| Formula | Symmetry | Theory | Result |
|---|---|---|---|
| SrCoNiSbAs | No. 64 | ML-DFT (r2SCAN) | estimated bandgap energy 0.00 eV |
| CrSbBr$_{6}$ | No. 5 | ML-r2SCAN+U+rVV10 | effective mass of holes 2.34 m₀ |